Table 1. Selected properties of Ta0.77Re0.23 (Im-3m). ML-estimated microhardness: 168 HV

Table 1. Selected properties of GdSn<sub>1.13</sub>Ge<sub>0.87</sub>. ML-estimated microhardness: 175 HV

Table 1. Selected properties of LaFeGe. ML-estimated microhardness: 511 HV